Estimates for ideal, clean interfaces

Crystal & Theory & Remark & Work per unit area to separate the interface into two free surfaces [J/m2] \\
\hline
ScS(100)/WO$_{3}$(001) interface & estimated r²SCAN+rVV10 & this method failed a lab check: work of separation & 1.42 \\
Ti$_{8}$C$_{5}$(0001)/ScB$_{2}$(0001) interface & estimated r²SCAN+rVV10 & - & 8.41 \\
CrB(021)/β-W(110) interface & estimated r²SCAN+rVV10 & - & 6.4 \\
Pm-3m HfRu(100) on P42/mnm IrO2(110) & estimated r²SCAN+rVV10 & - & 6.05 \\